Approximate values from a learned model (not simulated directly)

According to ML-r²SCAN+rVV10, amorphous Sn74Zn13Al9Ga4 oxide (remark: a learned potential made the glass) has a Young's modulus of 129 GPa. According to ML-r²SCAN+rVV10, amorphous germanium zirconium oxide (Zr/(Ge+Zr) = 0.42) (remark: a learned potential made the glass) has a Young's modulus of 86 GPa.